Neural-network predictions for real and hypothetical materials (not simulated directly).

We ran ML-r²SCAN with HSE06 band edges on substitutional N on the S site in La3CuGeS7 (#173) (remark: further charges may be stable) and found that its transition level above valence band (0/-1) is 0.69 eV.

We ran ML-r²SCAN+rVV10 with HSE06 band edges on substitutional Ge on the P site in Sr2ZnBiP (#11) (remark: further charges may be stable) and found that its transition level above valence band (0/-1) is 0.14 eV.

We ran ML-r²SCAN+rVV10 with HSE06 band edges on substitutional Cr on the Ga site in SrGaAlTe4 (#125) (remark: further charges may be stable) and found that its transition level above valence band (0/-1) is 1.08 eV.

When substitutional N on the O site in LiGdSi2O6 (#15) is calculated with ML-DD-RSH-CAM (remark: further charges may be stable), the transition level above valence band (0/-1) is 4.39 eV.

When substitutional Er on the La site in AlLa3P4 (#215) is calculated with ML-HSE06 (remark: further charges may be stable; 4f levels left out), the transition level above valence band (0/-1) is 1.32 eV.

When substitutional Sb on the O site in magnesium orthosilicate (#164) is calculated with ML-HSE06 (remark: further charges may be stable), the transition level above valence band (0/-1) is 4.22 eV.

When substitutional N on the O site in CaBr2·6H2O (#150) is calculated with ML-r²SCAN+rVV10 with HSE06 band edges (remark: further charges may be stable), the transition level above valence band (0/-1) is 1.71 eV.

We ran ML-r²SCAN with HSE06 band edges on substitutional Ta on the Be site in β-beryllium oxide (remark: further charges may be stable) and found that its transition level above valence band (0/-1) is 7.28 eV.

When Sr on Sc's site in Sr2Sc2O5 (P4/mmm) is calculated with ML-HSE06 (remark: further charges may be stable), the transition level above valence band (0/-1) is 0.57 eV.

We ran ML-r²SCAN+rVV10 with HSE06 band edges on a Hg vacancy in Ag2HgZrSe4 (#31) (remark: further charges may be stable) and found that its transition level above valence band (0/-1) is 0.21 eV.

We ran ML-HSE06 on H in an interstitial position in magnesium pyrovanadate (#2) (remark: further charges may be stable) and found that its transition level above valence band (0/-1) is 4.01 eV.

When substitutional Li on the Ca site in CaZn2Se3 (#44) is calculated with ML-r²SCAN with HSE06 band edges (remark: further charges may be stable), the transition level above valence band (0/-1) is 0.52 eV.

When a S vacancy in zinc sulfide (#216) is calculated with ML-HSE06 (remark: further charges may be stable), the transition level above valence band (0/-1) is 3.02 eV.

When Cr on Ga's site in GaTeCl (Pnnm) is calculated with ML-DD-RSH-CAM (remark: further charges may be stable), the transition level above valence band (0/-1) is 1.42 eV.

We ran ML-r²SCAN with HSE06 band edges on substitutional B on the Ge site in BeGeAs2 (#122) (remark: further charges may be stable) and found that its transition level above valence band (0/-1) is 0.01 eV.

When substitutional N on the S site in gallium(II) sulfide (#187) is calculated with ML-HSE06 (remark: further charges may be stable), the transition level above valence band (0/-1) is 0.54 eV.

We ran ML-r²SCAN+rVV10 with HSE06 band edges on Ag on Cd's site in CdInPSe (R3m) (remark: further charges may be stable) and found that its transition level above valence band (0/-1) is 0.37 eV.

We ran ML-HSE06 on substitutional Sn on the Te site in ordered Mg0.5Cd0.5Te0.5Se0.5 (#160) (remark: further charges may be stable) and found that its transition level above valence band (0/-1) is 1.20 eV.

When substitutional Mg on the Cu site in cuprite (cuprous oxide) is calculated with ML-r2SCAN (remark: further charges may be stable), the transition level above valence band (0/-1) is 1.85 eV.

When O vacancy in Au2O(SO3)2 (Pba2) is calculated with ML-r²SCAN+rVV10 with HSE06 band edges (remark: further charges may be stable), the transition level above valence band (0/-1) is 2.31 eV.

When a K vacancy in potassium magnesium fluoride (#194) is calculated with ML-r²SCAN with HSE06 band edges (remark: further charges may be stable), the transition level above valence band (0/-1) is 2.18 eV.

When Co on Ga's site in Ga3AlN4 (Pm) is calculated with ML-HSE06 (remark: further charges may be stable), the transition level above valence band (0/-1) is 1.63 eV.

We ran ML-r²SCAN+rVV10 with HSE06 band edges on a native Sb interstitial in ordered Ga0.2In0.8Sb (#44) (remark: further charges may be stable) and found that its transition level above valence band (0/-1) is 0.45 eV.

We ran ML-HSE06 on Zn on the Lu site in ZnLuAlO4 (#63) (remark: further charges may be stable) and found that its transition level above valence band (0/-1) is 0.62 eV.

We ran ML-r²SCAN with HSE06 band edges on Hg on Li's site in Li2HgTe2 (I-42d) (remark: further charges may be stable) and found that its transition level above valence band (0/-1) is 1.64 eV.

When substitutional Li on the Mg site in MgZn2O3 (#44) is calculated with ML-r²SCAN with HSE06 band edges (remark: further charges may be stable), the transition level above valence band (0/-1) is 0.87 eV.

When a Cu vacancy in Cu2ZnSiTe3S (#8) is calculated with ML-HSE06 (remark: further charges may be stable), the transition level above valence band (0/-1) is 0.04 eV.

When an O vacancy in RaNb2O4 (#57) is calculated with ML-HSE06 (remark: further charges may be stable), the transition level above valence band (0/-1) is 1.13 eV.

We ran ML-HSE06 on N on S's site in In2S3 (I41/amd) (remark: further charges may be stable) and found that its transition level above valence band (0/-1) is 0.48 eV.

When substitutional N on the Te site in strontium telluride (#225) is calculated with ML-r²SCAN+rVV10 with HSE06 band edges (remark: further charges may be stable), the transition level above valence band (0/-1) is 0.93 eV.

We ran ML-r²SCAN with HSE06 band edges on Si on V's site in InVO4 (P2/c) (remark: further charges may be stable) and found that its transition level above valence band (0/-1) is 0.96 eV.

When a Sr vacancy in Sr2SnO3F2 (#129) is calculated with ML-DD-RSH-CAM (remark: further charges may be stable), the transition level above valence band (0/-1) is 2.06 eV.